{"formula": "amorphous Si94Ga6 oxynitride with 45% N", "xc": "ML-r2SCAN+rVV10", "remark": "a learned potential made the glass", "formation energy per atom (E_form) [eV/atom]": -1.96}
{"formula": "Ba3Nb on amorphous Al2O3", "xc": "ML-r²SCAN", "remark": "a learned potential made the glass; this method failed a lab check", "effective work function (EWF) [eV]": 3.26}